Estimated by a model fitted to DFT

ML-estimated r2SCAN+rVV10 run on P6222 NbGe2(10-10)/Pm-3m ScPt(110) interface finished: work of separation W_sep = 2.5 J m⁻²
ML-estimated r2SCAN+rVV10 run on P63/mmc NiAs(10-10)/F-43m ZnSe(110) interface (remark: this method failed a lab check: work of separation) finished: work of separation W_sep = 0.4 J m⁻²
ML-estimated r2SCAN+rVV10 run on polar orthorhombic hafnia-type ZrO2(100) covered by Pb(111) (remark: this method failed a lab check: a work of adhesion's change between two substrates) finished: work of separation W_sep = 0.4 J m⁻²
ML-estimated r2SCAN+rVV10 run on Pt3Sn(111) on CoSi(001) (FeSi structure) (remark: this method has passed no lab check, and failed one on pairs that react) finished: work of separation W_sep = 3.3 J m⁻²
ML-estimated r2SCAN+rVV10 run on P-3m1 BaMg2P2(10-11)/Fm-3m Li2O(111) interface finished: work of separation W_sep = 0.5 J m⁻²
ML-estimated r2SCAN+rVV10 run on P2/c NiWO4(120)/P63/mmc Al5C3N(0001) interface finished: work of separation W_sep = 1.3 J m⁻²
ML-estimated r2SCAN+rVV10 run on Fd-3m MgCu2(100)/Fm-3m SrSe(100) interface (remark: this method failed a lab check: work of separation) finished: work of separation W_sep = 0.8 J m⁻²
ML-estimated r2SCAN+rVV10 run on Pm-3n V3Sn(110)/F-43m AlSb(110) interface (remark: this method failed a lab check: work of separation) finished: work of separation W_sep = 3.4 J m⁻²
ML-estimated r2SCAN+rVV10 run on P-3m1 SiTe2(0001)/P-62m TaN(10-10) interface finished: work of separation W_sep = 2.3 J m⁻²
ML-estimated r2SCAN+rVV10 run on Fm-3m Ag(111) on Fd-3m ScNi2(100) finished: work of separation W_sep = 2.7 J m⁻²
ML-estimated r2SCAN+rVV10 run on Pm-3n Cr3Si(110)/Cmcm HfGe2(010) interface finished: work of separation W_sep = 4.3 J m⁻²
ML-estimated r2SCAN+rVV10 run on Cmcm NiB(110)/Im-3m Mo(111) interface finished: work of separation W_sep = 4.9 J m⁻²
ML-estimated r2SCAN+rVV10 run on Pm-3m MgAg(110) on P4/nmm TmOI(001) (remark: this method failed a lab check: work of separation) finished: work of separation W_sep = 0.5 J m⁻²
ML-estimated r2SCAN+rVV10 run on F-43m ZnSe(110)/Immm Sr2PdO3(001) interface finished: work of separation W_sep = 0.5 J m⁻²
ML-estimated r2SCAN+rVV10 run on Pm-3m TbHg(111)/P63/mmc AuSn(0001) interface finished: work of separation W_sep = 3 J m⁻²
ML-estimated r2SCAN+rVV10 run on I41md NbP(101) on I4/mcm Ba3SiO5(112) (remark: this method failed a lab check: work of separation) finished: work of separation W_sep = 0.8 J m⁻²